MgS0.125Se0.625Te0.25–AlPSb (Sb content 62.5%) heterointerface on InP(001) by ML-HSE06 + SOC (remark: this method failed a lab check) => electron barrier from the first layer into the second -0.10 eV
Si0.15625Ge0.84375/MgS on Si0.75Ge0.25(001) by ML-HSE06 + SOC (remark: this method failed a lab check) => electron barrier from the first layer into the second 0.36 eV
InAlAs (In content 50%)–Al0.625Ga0.375As0.4375Sb0.5625 heterointerface on InP(110) by ML-HSE06 + SOC (remark: this method failed a lab check) => electron barrier from the first layer into the second 0.48 eV
Ge–SiGe (Ge content 6.25%) heterointerface on GaAs(110) by ML-HSE06 + SOC (remark: this method failed a lab check) => electron barrier from the first layer into the second -0.42 eV
Si0.65625Ge0.34375/Si0.03125Ge0.96875 on Ge(001) by ML-HSE06 + SOC (remark: this method failed a lab check) => electron barrier from the first layer into the second 0.50 eV
MgSSe (Se content 75%)–InAlAs (In content 68.75%) heterointerface on In0.625Ga0.375P(001) by ML-HSE06 + SOC (remark: this method failed a lab check) => electron barrier from the first layer into the second -0.59 eV
In0.5625Al0.1875Ga0.25As/Al0.375Ga0.625As0.0625Sb0.9375 on InAs(110) by ML-HSE06 + SOC (remark: this method failed a lab check) => electron barrier from the first layer into the second 1.09 eV
Al0.8125Ga0.1875Sb/Al0.5625Ga0.4375As0.4375Sb0.5625 on InP(001) by ML-HSE06 + SOC (remark: this method failed a lab check) => electron barrier from the first layer into the second 0.17 eV